{"formula": "monoclinic Ca₂CuRuO₆", "sg": "No. 14", "xc": "ML-DFT (r2SCAN)", "heat of formation [eV atom⁻¹]": -1.91}
{"formula": "Ca3AsN", "sg": "Pm-3m", "xc": "ML-DFT (r2SCAN)", "heat of formation [eV atom⁻¹]": -1.27}